1. Zn2V2O7 in Cc, V vacancy: ML-DFT-HSE06 (remark: further charges may be stable) trap depth E_c − E_t (+/0) 2.40 eV
2. Li2MgBr4 in Cmmm, #65, Al_{Mg}: ML-r2SCAN with HSE06 band edges (remark: further charges may be stable) trap depth E_c − E_t (+/0) 1.49 eV
3. ordered Hf0.25Zr0.75O2 in I-42m, #121, Cr_{Hf}: ML-DFT-HSE06 (remark: further charges may be stable) trap depth E_c − E_t (+/0) 3.83 eV
4. Zn3InGaO6 in R3m, #160, Cr_{Zn}: ML-DD-RSH-CAM (remark: further charges may be stable) trap depth E_c − E_t (+/0) 0.71 eV